RhPb/N-terminated diamond(111) Schottky junction
functional: ML-r²SCAN with HSE06 band edges
remark: this method failed a lab check
electron barrier: 0.61 eV

Hf<sub>0.33</sub>Y<sub>0.33</sub>Al<sub>0.22</sub>Si<sub>0.12</sub>O<sub>1.72</sub> glass
functional: ML-r²SCAN+rVV10
remark: a learned potential made the glass
formation energy: -3.59 eV/atom

A15 tungsten, isolated Si solute atom
functional: ML-r2SCAN meta-GGA
heat of solution from its element: 0.19 eV

crystalline Ir<sub>3</sub>Co on an amorphous ZrO<sub>2</sub> substrate
functional: ML-r2SCAN meta-GGA
remark: a learned potential made the glass
unrelaxed work of separation: 1.61 J/m²